Surrogate-model predictions

{"compound": "HfO2", "space_group": "Pca21", "system": "Ru migration by the interstitial mechanism, polar orthorhombic, charge +2", "method": "estimated r²SCAN", "migration barrier [eV]": 2.86}
{"compound": "monoclinic zirconium dioxide", "system": "Sn hopping between interstitial positions, +2 charge state", "method": "ML-predicted HSE06", "migration barrier [eV]": 2.35}
{"compound": "GeO2", "space_group": "P3121", "system": "C migration by the vacancy mechanism, α-quartz, on O's site, paired with a vacancy of O, charge +2", "method": "ML-estimated r²SCAN", "migration barrier [eV]": 2.82}
{"compound": "4H-silicon carbide", "system": "migration of the Mo(Si)–V(Si) pair, -2 charge state", "method": "ML-estimated HSE06", "migration barrier [eV]": 3.99}
{"compound": "zinc-blende ZnSe", "system": "migration of the W(Zn)–V(Zn) pair, +2 charge state", "method": "surrogate r²SCAN", "migration barrier [eV]": 1.98}
{"compound": "LaAlO3", "space_group": "R-3c", "system": "Co migration by the interstitial mechanism, rhombohedral, charge +1", "method": "estimated HSE06", "migration barrier [eV]": 2.11}
{"compound": "orthorhombic disilicon dinitride oxide", "system": "migration of the C(N)–V(N) pair, neutral", "method": "ML-r²SCAN", "migration barrier [eV]": 4.58}
{"compound": "HfSiO4", "space_group": "I41/amd", "system": "Ru migration by the interstitial mechanism, zircon-type, charge +3", "method": "ML-r²SCAN", "migration barrier [eV]": 1.42}
{"compound": "bulk 2H-tungsten disulfide", "system": "F hopping between interstitial positions, +1 charge state", "method": "ML-r²SCAN", "migration barrier [eV]": 1.26}
{"compound": "anatase titanium dioxide", "system": "Cl hopping between interstitial positions, +3 charge state", "method": "ML-predicted r²SCAN", "migration barrier [eV]": 1.34}
{"compound": "diamond-cubic carbon", "system": "Au hopping between interstitial positions, neutral", "method": "surrogate HSE06", "migration barrier [eV]": 5.12}
{"compound": "zircon-type ZrSiO4", "system": "S hopping between interstitial positions, neutral", "method": "estimated r²SCAN", "migration barrier [eV]": 0.49}